| formula | method | interfacial energy [J m-2] |
|---|---|---|
| IrSn on CdTe(001) | ML-r2SCAN | 0.8 |
| ScGa contact to 6H-SiC(000-1) | ML-r2SCAN | 1.4 |
| VSb2 on AlN(0001) | ML-r2SCAN | 2.0 |
| Ni5Ga3 contact to 4H-SiC(0001) | ML-r2SCAN | 1.4 |
| YIr contact to ZnTe(110) | ML-r2SCAN | -0.3 |
| PtGa2 contact to GaSb(001) | ML-r2SCAN | 0.7 |
| Zr3Ga2 on InGaAs2(001) | ML-r2SCAN | -0.4 |
| NbSn2 contact to AlGaSb2(001) | ML-r2SCAN | 0.9 |
| Ta on CdSe(10-10) | ML-r2SCAN | 0.2 |
| HfSi contact to AlGaN2(0001) | ML-r2SCAN | 0.7 |
| ZrPt3 contact to c-BN(001) | ML-r2SCAN | 4.1 |
| YAg contact to 6H-SiC(0001) | ML-r2SCAN | 1.3 |
| Zn on ZnO(10-10) | ML-r2SCAN | 0.8 |
| AuCu3 on Ga2AsP(001) | ML-r2SCAN | 1.0 |
| CaSi contact to AlGaAs2(001) | ML-r2SCAN | -0.5 |
| CrP2 on AlGaAs2(001) | ML-r2SCAN | 1.4 |
| LaS contact to ZnO(000-1) | ML-r2SCAN | -2.1 |
| CaAl2 on AlP(110) | ML-r2SCAN | 0.5 |
| Sn4As3 contact to ZnO(000-1) | ML-r2SCAN | 0.8 |
| RhAs on ZnS(001) | ML-r2SCAN | 1.2 |
| V2Ga5 contact to CdZnTe2(001) | ML-r2SCAN | 1.0 |
| ScIn3 contact to ZnO(0001) | ML-r2SCAN | -3.0 |
| WIr contact to CdS(10-10) | ML-r2SCAN | 1.4 |
| Ni2B contact to BeTe(110) | ML-r2SCAN | 1.5 |